These calculated values have been blurred a little, so none is exact.

Approximate r²SCAN predicts the top of the highest hop in which the guest moves for Zn migration by the vacancy mechanism in TiN (Fm-3m, rock-salt, on Ti's site, paired with a vacancy of Ti) to be about 1.45 eV.
Applied to the Cl–vacancy pair moving on the S sublattice in bulk 2H-WS2 (q = +1) (remark: At the highest saddle the closed shell isn't the lowest electronic state), approximate HSE06 gives the top of the highest hop in which the guest moves as about 3.07 eV.
We report the approximate r²SCAN top of the highest hop in which the guest moves for the Te–vacancy pair moving on the Si sublattice in 3C-SiC (q = 0) (remark: r2SCAN's barrier changed by +0.47 eV from the smaller supercell to the larger, so it may not be converged in the cell's size; The program warned of excitonic_instability at the lowest form or on the highest hop, so an electronic state may not be the lowest; At the highest saddle the closed shell isn't the lowest electronic state) as 4.4 eV.
In this work, the top of the highest hop in which the guest moves for Ga migration by the vacancy mechanism in Y2O3 (Ia-3, bixbyite, on Y's site, paired with a vacancy of Y, charge -3) at the approximate r²SCAN level is 1.53 eV.
Property: top of the highest hop in which the guest moves; system: the Hf–vacancy pair moving on the Ge sublattice in rutile GeO2 (q = -4); approximate r²SCAN value: about 3.03 eV.
For the top of the highest hop in which the guest moves for Sc migration by the vacancy mechanism in CdTe (F-43m, zinc-blende, on Cd's site, paired with a vacancy of Cd, charge -1), the approximate HSE06 value is 0.8 eV.
